Estimates, from a fitted model

# ML-estimated enthalpy of formation [eV/atom]; ML-estimated incompressibility [GPa]
Ca3P2 = -1.28 48
LuBr3 = -2.12 18
PrRhSe3 = -1.28 90
Ge3Ti = -0.34 110
SnS0.6O0.4 = -0.88 32
Rb0.4Ag1.59Se = -0.44 38
CdHCl (P4/nmm, #129) = -0.62 19
NaH2IO = -1.20 16
NaH2O5 = -0.58 18
RhAg (Pm-3m, #221) = 0.21 160
MnH5BrN = -0.43 21
La2Cu3 = -0.17 54